ML estimates for known or invented materials (not calculations).

Q: What does ML-r²SCAN give for RhPbNaF$_6$ in #102?
A: The predicted electronic band gap is 2.3 eV.

Q: What does ML-r²SCAN give for U4Co2Cu2Ag11 in Pmmn?
A: The predicted electronic band gap is 0.0 eV.

Q: What does ML-r²SCAN give for Sn$_5$Fe$_2$Ce$_4$ in #12?
A: The predicted electronic band gap is 0.0 eV.

Task: estimate the ML-r²SCAN+rVV10 result for RuAg$_2$SrCl$_8$ in #2.
Answer: predicted electronic band gap 0.3 eV